Predictions of a model fitted to DFT (not simulated directly):

| Crystal | Functional | Remark | per-atom formation energy [eV atom⁻¹] |
|---|---|---|---|
| glassy Se43As30S27 | ML-r2SCAN+D3 | a learned potential made the glass | 0.0 |
| amorphous Sb29Se58Te13 | ML-r2SCAN+D3 | a learned potential made the glass | -0.1 |
| glassy Se44Si19Sb13S13Ge11 | ML-r2SCAN+D3 | a learned potential made the glass | -0.3 |
| glassy As51Se34Te11Ga4 | ML-r2SCAN+D3 | a learned potential made the glass | 0.0 |
| amorphous Al54Si37La9 oxide | ML-r2SCAN | a learned potential made the glass | -3.1 |
| glassy SiO2-Y2O3-TiO2 (34.1 mol% TiO2 and 22 mol% Y2O3, balance SiO2) | ML-r2SCAN | a learned potential made the glass | -3.3 |
| glassy Si0.4Al0.26Sc0.25La0.09O1.46N0.16 | ML-r2SCAN | a learned potential made the glass | -3.0 |
| amorphous Si78Ta22 oxynitride with 28% N | ML-r2SCAN | a learned potential made the glass | -2.3 |
| glassy Al0.52Si0.48O0.98N0.51 | ML-r2SCAN | a learned potential made the glass | -2.3 |
| glassy Sc2O3/TiO2-doped SiO2 (12.4 mol% Sc2O3 and 5.6 mol% TiO2) | ML-r2SCAN | a learned potential made the glass | -3.1 |
| amorphous As55Sb8Te27Se10 | ML-r2SCAN+D3 | a learned potential made the glass | 0.1 |
| glassy GeO2-Y2O3-Al2O3 (18.8 mol% Y2O3 and 15.4 mol% Al2O3, balance GeO2) | ML-r2SCAN | a learned potential made the glass | -2.8 |
| glassy Ge37Te31S24Se8 | ML-r2SCAN+D3 | a learned potential made the glass | -0.1 |
| glassy Se71Sb15Ga7As7 | ML-r2SCAN+D3 | a learned potential made the glass | -0.1 |
| glassy Ga2O3-Sc2O3-TiO2 (18.7 mol% Sc2O3 and 13.1 mol% TiO2, balance Ga2O3) | ML-r2SCAN | a learned potential made the glass | -2.6 |
| glassy Si0.87Ta0.08Al0.05O1.3N0.48 | ML-r2SCAN | a learned potential made the glass | -2.3 |
| amorphous Ag94Al6 oxynitride with 37% N | ML-r2SCAN | a learned potential made the glass | -1.1 |
| glassy Al2O3-SiO2-SrO (32 mol% SiO2 and 8 mol% SrO, balance Al2O3) | ML-r2SCAN | a learned potential made the glass | -3.1 |
| amorphous Ge38Ga11Si6Se45 | ML-r2SCAN+D3 | a learned potential made the glass | -0.2 |
| amorphous Si97Sr3 oxide | ML-r2SCAN | a learned potential made the glass | -2.9 |
| amorphous Ge24S76 | ML-r2SCAN+D3 | a learned potential made the glass | -0.2 |
| glassy Sc2O3-SiO2 (33.3 mol% Sc2O3, balance SiO2) | ML-r2SCAN | a learned potential made the glass | -3.3 |
| glassy S70Ge19Sb11 | ML-r2SCAN+D3 | a learned potential made the glass | -0.2 |
| glassy SiO2-La2O3-MgO (30.7 mol% La2O3 and 3.9 mol% MgO, balance SiO2) | ML-r2SCAN | a learned potential made the glass | -3.3 |